Co3Pt (space group Cmcm, orthorhombic) | ML-HSE06 hybrid DFT | estimated electronic band gap 0.0 eV
Na3AgMgTeO6 (space group C2), (10-2) surface | ML-r2SCAN meta-GGA | ionization potential 4.1 eV
cubic ZnSe(111)A on top of rhombohedral B6O(0001) | ML-r²SCAN+rVV10 with HSE06 band edges | VBO (ZnSe relative to B6O) 0.6 eV
Na3Cr3TiO8 (space group R-3m) | ML-r²SCAN+U | effective mass of electrons 3 m0
Al2ZnAgGe3N7 (space group C2/c, monoclinic) | ML-r²SCAN+rVV10 | ΔH_f -0.5 eV atom⁻¹
Ca4EuSc3Se2O8(0001) surface (space group R-3, rhombohedral) | ML-r2SCAN meta-GGA | surface energy γ 0.9 J/m2
Si0.0625Ge0.90625Sn0.03125/Si0.96875Ge0.03125 heterostructure, pseudomorphic on Si(110) | ML-HSE06 + spin-orbit coupling (remark: this method failed a lab check) | VBO (Si0.0625Ge0.90625Sn0.03125 relative to Si0.96875Ge0.03125) 1.1 eV
SrMnO2(101) surface (space group Pnma, orthorhombic) | ML-r²SCAN+U | ionization potential 3.0 eV
Ga9Sc3O17 (space group R3m, rhombohedral) | ML-HSE06 hybrid DFT | estimated electronic band gap 3.5 eV
F in Al at 400 K | ML-r2SCAN meta-GGA | grain boundary segregation free energy -0.8 eV
Cs3Sb (space group Fm-3m), Cs and Sb on each other's sites, charge: 0 | ML-r2SCAN meta-GGA | site-exchange energy for two neighboring atoms 2.4 eV
VO(PO4) (space group Cc, monoclinic), (010) surface plane, from the bulk band edges | ML-r2SCAN meta-GGA | ionization potential 8.7 eV